Q: What does ML-r²SCAN with HSE06's shift give for melt-quenched amorphous Ti₀.₅₅Ta₀.₃₁Nb₀.₀₈Ba₀.₀₆O₂.₁₄ (remark: a learned potential made the glass; this method failed a lab check)?
A: The predicted Tauc gap is 4.18 eV.

Q: What does ML-r²SCAN with HSE06 band edges give for a Cu-site vacancy (VCu) in CuAuS (P2₁/c, monoclinic) (at the defect's most favorable μ limit) (remark: further charges may be stable)?
A: The defect formation energy at mid-gap is 0.29 eV.

Task: estimate the ML-HSE06 + spin-orbit coupling result for the InAlAs (12.5% In)/SiGe (62.5% Ge) heterojunction, strained to GaP₀.₆₂₅Sb₀.₃₇₅ (110) (remark: this method failed a lab check).
Answer: valence band step from Si₀.₃₇₅Ge₀.₆₂₅ to In₀.₁₂₅Al₀.₈₇₅As -0.84 eV

Task: estimate the ML-r²SCAN+rVV10 result for NbAs(001) on a CaSO₄(010) substrate (remark: this method failed a lab check).
Answer: ideal work of separation (W_sep) 0.76 J/m^2